A fitted model's guesses:

## AgCu2GaS4 (P4mm)
ML-DFT (r2SCAN) results
estimated band gap E_g: 0.00 eV

## YAgPd2 (No. 111)
ML-DFT (PBEsol) results
electrical resistivity at 300 K: 8.0 μΩ-cm

## La6Sb4Te2O21 (No. 162)
ML-HSEsol results
ε_∞: 4.37

## zirconium (Zr) (No. 194), dilute Au impurity
ML-DFT (r2SCAN) results
dissolution energy from the elemental solute: -0.70 eV

## HgxMg1−xS (x = 0.3125)/AlxGa1−xAs (x = 0.1875) heterojunction on a (001) AlP substrate
ML-HSE06 + spin-orbit coupling results
remark: this method failed a lab check
VBO (Hg0.3125Mg0.6875S relative to Al0.1875Ga0.8125As): -1.60 eV

## C32H34N4O6 (P-1)
ML-r2SCAN+rVV10 results
shear elastic modulus: 5.8 GPa

## KMn3FeO8 (No. 8), paired Mn-on-K and K-on-Mn antisites, charge: 0
ML-DFT (r2SCAN) results
energy required to interchange two atoms on nearby lattice sites: 4.80 eV

## CaY2CdAg2O6 (No. 6), for T = 300 K
ML-DFT (r2SCAN) results
isotope-pure lattice thermal conductivity (LTC): 5.9 W/m·K

## GaSb/In0.5Al0.5As0.9375Sb0.0625 on InP(001)
ML-HSE06 + spin-orbit coupling results
remark: this method failed a lab check
VBO (GaSb relative to In0.5Al0.5As0.9375Sb0.0625): 1.04 eV

## MgMn4O6 (No. 63), (001) surface
ML-DFT (r2SCAN) results
γ_surf: 1.10 J/m²

## RaThInP3 (No. 63), substitutional O on the Ra site, at the chemical potential limit most favorable to the defect
ML-r2SCAN with HSE06 band edges results
remark: further charges may be stable
formation energy with the Fermi level at midgap: 2.96 eV

## Ba2Na3Tl11S23 (P-1), temperature: 300
ML-r2SCAN+rVV10 results
average LTC at 300 K excluding isotope scattering, from r2SCAN Boltzmann transport calculations: 0.41 W/m·K